compound & space group & case & method & remark & transition level above valence band (+1/0) [eV] \\
\hline
hafnium molybdate & C2/c & interstitial hydrogen (H$_{\mathrm{i}}$) & ML-HSE & further charges may be stable & 3.3 \\
GeSeS & P21/c & S on Ge's site & ML-r2SCAN+rVV10 with HSE06 band edges & further charges may be stable & 0.8 \\
Ca$_2$TiSnSi$_2$O$_{10}$ & P-1 & manganese substitutional on calcium (MnCa) & ML-HSE & further charges may be stable & 1.9 \\
ZnMo2O4 & Fd-3m & O vacancy & ML-HSE & further charges may be stable & 1.0 \\
DyCo(CN)$_6$·4H$_2$O & Cmcm & magnesium substitutional on carbon (MgC) & ML-HSE & further charges may be stable; 4f levels left out & 2.1 \\
Ca5Ga6O14 & Cmc21 & Li on Ca's site & ML-HSE & further charges may be stable & 0.6 \\
CsNb(PO$_4$)$_2$ & P-3 & oxygen vacancy (VO) & ML-HSE & further charges may be stable & 3.2 \\
CuInZrSe$_3$ & Cmcm & magnesium substitutional on copper (MgCu) & ML-HSE & further charges may be stable & 0.8 \\
potassium metatitanate & Cmcm & niobium substitutional on titanium (NbTi) & ML-HSE & further charges may be stable & 4.0 \\
ZnTiO3 & R-3 & F on O's site & ML-HSE & further charges may be stable & 3.9 \\
rubidium magnesium chloride & Pnma & lithium substitutional on magnesium (LiMg) & ML-r2SCAN+rVV10 with HSE06 band edges & further charges may be stable & 0.9 \\
Ca$_{15}$PoS$_{14}$ & P-3m1 & niobium substitutional on polonium (NbPo) & ML-HSE & further charges may be stable & 0.7 \\
ZnNiSi$_2$O$_6$ & C2/c & vanadium substitutional on zinc & ML-HSE & further charges may be stable & 3.3 \\
NbMoTcS$_6$ & P6$_3$/m & antisite sulfur on the molybdenum sublattice (SMo) & ML-HSE & further charges may be stable & 0.2 \\
BaHo2O4 & Pnma & Li on Ho's site & ML-HSE & further charges may be stable; 4f levels left out & 0.5 \\
N8H8O2 & P21/c & N vacancy & ML-r2SCAN+rVV10 with HSE06 band edges & further charges may be stable & 2.6 \\